Estimates, from a fitted model

For each compound: ML-estimated Debye θ [K]; ML-estimated thermal conductivity [W/(m K)]; ML-estimated T_m [K]
Mo₄.₆₉Zn₀.₃₁Si₃ = 551 14 2229
EuAl₃Cu [I4mm] = 353 31 1272
Zn₂CuRh = 360 110 1336
LiHf3Si = 289 16 1855
DyCo4P12 = 602 7.9 1589
Yb₁.₈₈Gd₀.₁₂Cr₂C₃ = 369 4.9 1804
Nb3Ni = 360 11 1807
Ta2Re2.72Si1.28 = 293 9 2572
LaGa12Ru4 = 333 4.6 1394
TmMoC4 = 498 17 2322
Zr₅Cu₀.₈Ag₀.₂Bi₃ = 258 9 1766
NaLiEuO₅ = 373 2.9 1089
Al₁.₀₁Co₀.₄₉₅Ni₀.₄₈₅₁Ag₀.₀₀₉₉ [Pm-3m] = 533 46 1656
EuMn₂Bi₂ = 174 3.4 1185
Li₄VPd₂F₁₇ = 336 1.6 643
Rb₉CaBe₂Sb₅ = 139 0.72 917
Nd₂Gd₂Fe₂O₉ = 426 3.1 2061
Nb0.16Ta0.84 = 251 52 2963
Cr₆Ir₆C [Fd-3m] = 396 7.1 1919
DyPd₂Al [Fm-3m] = 230 28 1644
Fe₀.₁₈Ni₀.₈₂ [Fm-3m] = 454 100 1624
HfMoS = 366 17 2230
YCoAsO = 360 6.9 1796
Ni₄Bi₂₀Sb = 125 9 602
NaAg3F4 = 207 1.0 754
Sm2Br5 = 164 0.58 964
Nb₂Ru₃Sn₂ = 359 7.1 1910
Ga₃Os₂ = 353 17 1669
SrAl₂P₂ = 426 9 1829
Sr₇Mn₆Cd₃P₆O₇ = 283 2.4 1553
NbV₃ = 329 17 2003
LaSnPt₄ = 227 8 1862